- Pt3CuHf2 (space group No. 25): ML-DFT (r2SCAN) characteristic Debye temperature Θ 250 K
- SnCuLa2S5 (space group No. 166): ML-DFT (r2SCAN) characteristic Debye temperature Θ 259 K